Properties predicted by machine learning for real and hypothetical materials (not first-principles results):

Compound; Space group; Theory; Remark; Highest Γ-point phonon frequency [cm⁻¹]
Y3In2Bi4P3S12; P-3c1; ML-r2SCAN+rVV10; without LO-TO splitting; 513